Read every value below as a machine-learned estimate of what the stated method would give, not as a calculation or measurement. Some random noise has been added.

In estimated HSE06, the interstitial trapping energy associated with the O_i defect attached to a vacancy with two Ga on neighbouring lattice sites in germanium (remark: all defects neutral) is about 2.5 eV.
Entry for Mg on the Sn sublattice immediately neighbouring Pt on the Sn sublattice in SnO2: estimated HSE06 binding energy (energy released when two neutral defects form a neutral pair) = 0.7 eV.
Turning to a single In atom replacing Cd in the first coordination shell of Mo on the Cd sublattice in CdTe, the estimated HSE06 complex binding energy (sum of the two neutral formation energies minus that of the neutral pair) amounts to 0.76 eV.
According to estimated r2SCAN, the interfacial work of separation for the Cu(001)-on-Al2O3(11-20) (corundum structure) interface carrying Si at a coverage of 0.45 ML (remark: not checked against measurements) equals 1.2 J/m2.
The entry for one Zn atom in an interstitial position bound to a dopant-vacancy complex of composition Sb4V in Si (Fd-3m) records the estimated HSE06 capture energy (drop in energy on adding one neutral interstitial to the neutral cluster) as 3.4 eV.
Next is Mo at an interstitial site at the interface of Yb (fcc) on SiGe(001) (remark: an idealized interface), where estimated r2SCAN puts the interfacial segregation energy (energy at the preferred interface site, taking the semiconductor interior as zero) at -3.1 eV.
For silicon containing C at an interstitial site and N on a host lattice site as nearest neighbours, the defect binding energy (pair and separate parts all uncharged, positive means bound) at the estimated HSE06 level of theory is 2.5 eV.
For La2O3 with an interstitial C atom sitting right next to Bi at a site normally held by O, the estimated HSE06 defect binding energy (pair and separate parts all uncharged, positive means bound) is about 1.3 eV.
For the segregation energy (negative when the best interface site is more stable than a site inside the semiconductor) of the In-on-Si substitution where amorphous Dy0.9Si0.1O1.55 meets SiGe(001) (remark: an idealized interface; a learned potential made the glass), estimated r2SCAN yields about -0.7 eV.
